Surrogate-model predictions

monoclinic Ni3Sn4(001) grown on hexagonal strontium(10-10) / surrogate r2SCAN+rVV10 / work of separation: 1.72 J/m²
NiAs-type rhodium monotelluride (10-10) grown on lorándite TlAsS2(001) / surrogate r2SCAN+rVV10 (remark: this method failed a lab check: work of separation) / work of separation: 0.34 J/m²
tetragonal zinc tin arsenide (100) grown on rhombohedral NaInSe2(10-14) / surrogate r2SCAN+rVV10 / work of separation: 0.65 J/m²
F-43m ScAuSn(100) on F-43m GaN(110) / surrogate r2SCAN+rVV10 / work of separation: 1.79 J/m²
B1 holmium arsenide (100) grown on orthorhombic Ru2Si(001) / surrogate r2SCAN+rVV10 / work of separation: 2.36 J/m²
P21/c Pt5Se4(001) on P6/mmm ThNi2(10-10) / surrogate r2SCAN+rVV10 / work of separation: 2.62 J/m²
monoclinic molybdenum ditelluride (001) grown on cubic erbium antimonide (100) / surrogate r2SCAN+rVV10 / work of separation: 0.48 J/m²
Immm V3B4(112) on Pm-3m NbO(100) / surrogate r2SCAN+rVV10 / work of separation: 4.21 J/m²
tetragonal calcium peroxide (001) grown on trigonal SrMg2N2(0001) / surrogate r2SCAN+rVV10 / work of separation: 1.9 J/m²
tetragonal Ta4N5(001) grown on tetragonal calcium peroxide (001) / surrogate r2SCAN+rVV10 (remark: this method failed a lab check: work of separation) / work of separation: 4.36 J/m²
orthorhombic yttrium chromite (001) grown on hexagonal tungsten disulfide (0001) / surrogate r2SCAN+rVV10 / work of separation: 0.45 J/m²
P63/mmc Tc(10-11) on P-3m1 Ti2O(10-10) / surrogate r2SCAN+rVV10 / work of separation: 5.9 J/m²
monoclinic titanium monoxide (201) grown on tetragonal praseodymium oxyiodide (001) / surrogate r2SCAN+rVV10 (remark: this method failed a lab check: work of separation) / work of separation: 0.56 J/m²
Pm-3m ThRh3(100) on Pnma NiSi(011) / surrogate r2SCAN+rVV10 / work of separation: 4.97 J/m²
P42/mnm RuO2(100) on P213 CoSi(100) / surrogate r2SCAN+rVV10 / work of separation: 2.49 J/m²
cubic thallium hexachloroplatinate (110) grown on rhombohedral RbHoSe2(10-11) / surrogate r2SCAN+rVV10 / work of separation: 0.44 J/m²
rhombohedral LaCuO2(01-12) grown on tetragonal cesium azide (112) / surrogate r2SCAN+rVV10 / work of separation: 0.73 J/m²
Fd-3m HfMo2(110) on Pm-3m TmAu(110) / surrogate r2SCAN+rVV10 / work of separation: 3.21 J/m²
Fd-3m Ca2Ta2O7(110) on Fd-3m Gd2Sn2O7(110) / surrogate r2SCAN+rVV10 / work of separation: 1.38 J/m²
cubic LaRh2(111) grown on tetragonal titanium aluminide (001) / surrogate r2SCAN+rVV10 / work of separation: 3.29 J/m²
hexagonal rhenium(0001) grown on tetragonal AlInP2(112) [zincblende (110)] / surrogate r2SCAN+rVV10 (remark: this method failed a lab check: work of separation) / work of separation: 2.93 J/m²
cubic ScPd3(100) grown on titanium dioxide (112) [I41/amd] / surrogate r2SCAN+rVV10 (remark: this method failed a lab check: work of separation) / work of separation: 1.87 J/m²
P-6m2 WN(0001) on Pm-3m Pd3Sn(111) / surrogate r2SCAN+rVV10 / work of separation: 4.77 J/m²
P63/mmc Pt2B(0001) on I41/amd YSi2(001) / surrogate r2SCAN+rVV10 / work of separation: 3.28 J/m²
body-centered cubic tantalum(110) grown on zircon-type hafnium silicate (110) / surrogate r2SCAN+rVV10 (remark: this method failed a lab check: work of separation) / work of separation: 1.88 J/m²
Fm-3m YP(100) on P63/mmc Mg(0001) / surrogate r2SCAN+rVV10 / work of separation: 0.92 J/m²
I4/mcm Ta2Ni(110) on Fm-3m Ir(111) / surrogate r2SCAN+rVV10 / work of separation: 6.25 J/m²
Cmcm HfGe2(010) on Fdd2 Ag2O3(010) / surrogate r2SCAN+rVV10 (remark: this method failed a lab check: work of separation) / work of separation: 9.25 J/m²
cubic iron rhodium (100) grown on cubic cadmium telluride (100) / surrogate r2SCAN+rVV10 (remark: this method failed a lab check: work of separation) / work of separation: 1.95 J/m²
P42/mnm RuO2(100) on Fm-3m Ir(110) / surrogate r2SCAN+rVV10 / work of separation: 2.9 J/m²
tetragonal Pt3Ge(211) grown on tetragonal tin dioxide (101) / surrogate r2SCAN+rVV10 (remark: this method failed a lab check: work of separation) / work of separation: 1.62 J/m²
copper(111)/aluminum fluoride (11−20) (rhombohedral trifluoride structure) stack / surrogate r2SCAN+rVV10 (remark: this method failed a lab check: a work of adhesion's change between two substrates) / work of separation: 0.32 J/m²